Surrogate-model predictions

Calculations on the Nb_Hf substitutional defect paired with F occupying one O site at nearest-neighbour distance in polar orthorhombic HfO2 with surrogate HSE06 yield a binding energy (positive if they attract) (F_O(+1) + Nb_Hf(+1) → F_O–Nb_Hf(+2)) of -0.19 eV.

Calculations on Mn occupying one Ga site as a nearest neighbour of one Hf atom in place of a host Ga atom in β-Ga2O3 with ML-estimated HSE06 yield a binding energy (positive if they attract) (between neutral defects) of 1.97 eV.

With ML-predicted HSE06, we obtain for the nearest-neighbour pair of one Sn atom in place of a host Ga atom and F at a site normally held by N in wurtzite GaN an equilibrium binding energy at the valence band's top of -1.38 eV.

With ML-estimated HSE06, we obtain for Te replacing an O atom paired with Ti in place of one In atom in c-In2O3 a binding energy (positive if they attract) (Fermi level at the host's own trapped hole's level) of -0.86 eV.